compound & theory & remark & interfacial work of separation [J m⁻²] \\
\hline
F-43m InP(110) on P-4m2 InBAs2(100) [zincblende (110)], fit 2 & ML-r²SCAN+rVV10 & this method failed a lab check & 1.4 \\
rhombohedral Ni₃S₂ (101̄1)/tetragonal InGaP₂ (001) [zincblende (100)], coincidence cell 3 & ML-r²SCAN+rVV10 & this method failed a lab check & 1.2 \\
cubic LaPt₂ (111)/Cu₂DySiSe₄ (010) [Pmn2₁] & ML-r²SCAN+rVV10 & this method failed a lab check & 1.9 \\
cubic PbS (100)/chalcopyrite AgGaTe₂ (101) & ML-r²SCAN+rVV10 & this method failed a lab check & 0.4 \\